an ML model of a learned potential gives a-Ge27Sb12Te4Se39S18 a density of 4.25 g/cc.

an ML model of a learned potential gives a-Si10Te64Se26 a density of 4.97 g/cc.